compound & symmetry & theory & Re(ε) at 633 nm \\
\hline
tetragonal BaNiGa₆ & P4/mmm & ML-r2SCAN & -0.5 \\
orthorhombic Cs₃Y₃Pt₄ & Amm2 & ML-r2SCAN & 1.5 \\
trigonal Ag₁₁Sn₇Au & P3̄ & ML-r2SCAN & -21.7 \\
hexagonal Al₃P₅Pd₂₁ & P6/mmm & ML-r2SCAN & -3.5 \\
Al7V22CrFe28 & Im-3m & ML-r2SCAN & 5.1 \\
orthorhombic NbRhCu₂ & Pbam & ML-r2SCAN & 6.1 \\
orthorhombic CaMg₂Au₃ & Cmcm & ML-r2SCAN & -15.5 \\
hexagonal AgFe₅ & P6̄2m & ML-r2SCAN & -4.2 \\